| compound | functional | remark | gate electrode EWF [eV] |
|---|---|---|---|
| a-ZrO2 with a Re3Ta overlayer | ML-r2SCAN | a learned potential made the glass; this method failed a lab check | 4.10 |
| a-Al2O3 with a crystalline ScWN2 overlayer | ML-r2SCAN | a learned potential made the glass; this method failed a lab check | 4.15 |
| a-Al2O3 with a crystalline Hf3Tl overlayer | ML-r2SCAN | a learned potential made the glass; this method failed a lab check | 3.66 |
| crystalline Ta3AlN4 on amorphous ZrO2 | ML-r2SCAN | a learned potential made the glass; this method failed a lab check | 3.93 |
| LuPt on amorphous HfSiO4 | ML-r2SCAN | a learned potential made the glass; this method failed a lab check | 3.91 |
| a-HfO2 with a TiY overlayer, with 7 interfacial O atoms per nm² | ML-r2SCAN | a learned potential made the glass; this method failed a lab check | 3.29 |
| a-ZrO2 with a Nb3Sc overlayer | ML-r2SCAN | a learned potential made the glass; this method failed a lab check | 3.71 |
| Au3V on amorphous SiO2 | ML-r2SCAN | a learned potential made the glass; this method failed a lab check | 4.55 |
| crystalline Ir3Sc on amorphous Al2O3 with 7 O/nm² between them | ML-r2SCAN | a learned potential made the glass; this method failed a lab check | 5.10 |
| a-HfO2 with a crystalline Lu overlayer, with 4.5 interfacial O atoms per nm² | ML-r2SCAN | a learned potential made the glass; this method failed a lab check | 3.37 |
| crystalline TiWC2 on amorphous HfO2 with 4.5 O/nm² between them | ML-r2SCAN | a learned potential made the glass; this method failed a lab check | 4.00 |
| a-HfO2 with a crystalline Re3W overlayer | ML-r2SCAN | a learned potential made the glass; this method failed a lab check | 4.26 |
| a-ZrO2 with a Ti3Ca overlayer | ML-r2SCAN | a learned potential made the glass; this method failed a lab check | 3.54 |
| a-Al2O3 with a BiV overlayer | ML-r2SCAN | a learned potential made the glass; this method failed a lab check | 4.36 |
| a-HfO2 with a HfTa overlayer, with 7 interfacial O atoms per nm² | ML-r2SCAN | a learned potential made the glass; this method failed a lab check | 3.55 |
| a-HfO2 with a crystalline Pd3Ir overlayer | ML-r2SCAN | a learned potential made the glass; this method failed a lab check | 5.08 |
| a-ZrO2 with a CoLa overlayer | ML-r2SCAN | a learned potential made the glass; this method failed a lab check | 3.55 |
| a-SiO2 with a Ti3Ni overlayer | ML-r2SCAN | a learned potential made the glass; this method failed a lab check | 3.74 |
| a-HfO2 with a largely disordered SrTi overlayer, with 7 interfacial O atoms per nm² | ML-r2SCAN | a learned potential made the glass; this method failed a lab check | 3.29 |
| a-Al2O3 with an AuTl overlayer | ML-r2SCAN | a learned potential made the glass; this method failed a lab check | 3.95 |
| a-Al2O3 with a largely disordered IrTi overlayer, with 7 interfacial O atoms per nm² | ML-r2SCAN | a learned potential made the glass; this method failed a lab check | 4.70 |
| largely disordered CuGa on amorphous Al2O3 with 2 O/nm² between them | ML-r2SCAN | a learned potential made the glass; this method failed a lab check | 4.60 |
| a-SiO2 with a crystalline Nb3Ta overlayer | ML-r2SCAN | a learned potential made the glass; this method failed a lab check | 3.97 |
| a-Al2O3 with a crystalline MoTa overlayer | ML-r2SCAN | a learned potential made the glass; this method failed a lab check | 4.15 |
| a-HfO2 with a W3Ba overlayer, with 7 interfacial O atoms per nm² | ML-r2SCAN | a learned potential made the glass; this method failed a lab check | 3.38 |
| a-Al2O3 with a largely disordered ScV overlayer | ML-r2SCAN | a learned potential made the glass; this method failed a lab check | 3.32 |
| a-HfO2 with a Co3W overlayer, with 7 interfacial O atoms per nm² | ML-r2SCAN | a learned potential made the glass; this method failed a lab check | 4.97 |
| a-HfSiO4 with an Al3Co overlayer, with 4.5 interfacial O atoms per nm² | ML-r2SCAN | a learned potential made the glass; this method failed a lab check | 3.99 |
| a-SiO2 with an Os3Ni overlayer | ML-r2SCAN | a learned potential made the glass; this method failed a lab check | 4.51 |
| a-ZrO2 with a NiW overlayer | ML-r2SCAN | a learned potential made the glass; this method failed a lab check | 4.20 |
| a-ZrO2 with a crystalline NiWC2 overlayer | ML-r2SCAN | a learned potential made the glass; this method failed a lab check | 4.46 |
| a-ZrO2 with a crystalline Nb3HfC4 overlayer | ML-r2SCAN | a learned potential made the glass; this method failed a lab check | 4.00 |